Estimates for ideal, clean interfaces

| Formula | Method | Remark | W<sub>sep</sub> [J/m2] |
|---|---|---|---|
| cubic Ag(110)/tetragonal AgLaOS(001) interface | ML-predicted r2SCAN+rVV10 | this method failed a lab check: work of separation | 1.67 |
| Fm-3m Ir(100) on P63/mcm Ti5Si3(10-10) | ML-predicted r2SCAN+rVV10 | - | 6.11 |
| R-3m RbTmO2(10-14) on I41/amd TiO2(101) | ML-predicted r2SCAN+rVV10 | - | 1.02 |
| C2/m TaSb2(001) on Fdd2 PtF4(110) | ML-predicted r2SCAN+rVV10 | this method failed a lab check: work of separation | 4.32 |